Estimates, from a fitted model

# ML-estimated band gap [electronvolts]; ML-estimated thermal conductivity k [W/(m K)]; ML-estimated Debye temperature [kelvin]; ML-estimated melting point T_m [K]
Cu2Ge0.5Si0.5S3: 1.97, 1.46, 340, 1186
Ba4Lu2Ga2Te5Se5: 1.51, 0.67, 185, 1455
La2Mn0.9Co0.1Se2O2: 1.55, 2.22, 265, 1792
P2HClF4: 6.68, 1.38, 167, 211
KNbS2O7: 3.73, 1.88, 303, 926
Cs2LiInBr6: 3.75, 0.463, 142, 799
K2Hg0.8Cd0.2I4: 2.76, 0.378, 93.2, 642
Be0.52Zn0.48O: 5.25, 20.1, 651, 2010
Cu1.62Ag0.38ZnHfS4: 2.38, 1.22, 261, 1371
CsCeCl3: 2.27, 1.46, 161, 1090
In1.37Ga0.63HgSe4: 1.63, 0.97, 181, 1122
Lu6Zn2Ge2O15: 4.99, 2.46, 392, 2091
Rb2HgSe2(H2O)2: 2.33, 0.77, 159, 622
Ba2.55Sr0.45AlSb3: 0.76, 0.74, 184, 1434
SrTb2PtO5: 2.86, 2.09, 362, 2361
Ca7Mg3SeBr6O10: 5.20, 1.95, 312, 1473
magnesium germanium phosphide: 2.08, 21.5, 400, 1318
CaFeRu2Se5: 0.33, 2.13, 238, 1260
CdSe0.26S0.74: 2.19, 6.0, 206, 1587
BiSbYO4Br: 2.19, 1.54, 296, 1339
Ba7In0.8Sc1.2Se6F8: 2.30, 1.18, 250, 1514
AgHF: 3.17, 5.6, 214, 529
CsSr2Hg2N3: 1.21, 1.82, 186, 1103
Mn0.25Sr0.75As: 0.65, 1.47, 236, 1531
BaTa2As1.6La0.4O11: 3.97, 2.08, 359, 1688
La0.03CeEr0.97S3: 1.32, 1.12, 282, 1940
Ga2GeZnSe6: 2.30, 1.61, 242, 1155
Ce3Si2O8Cl: 3.65, 2.59, 431, 2072
Ga0.9Hg0.09Sb0.91Te0.1: 0.62, 3.36, 241, 882
K2BaNb2O11: 3.47, 1.10, 293, 1138
CaCe2(PO5)2: 3.15, 4.02, 454, 1635
NiO0.83F0.17 (R-3m): 3.75, 13.0, 533, 2002